A fitted model's guesses.

Calculations on a Zn-on-Se antisite defect (Zn_Se) in ordered Mg₀.₂₅Zn₀.₇₅Se (space group I4̄2m, No. 121) with ML-DD-RSH-CAM (remark: further charges may be stable) yield a (+/0) donor level above the valence band of 2.27 eV.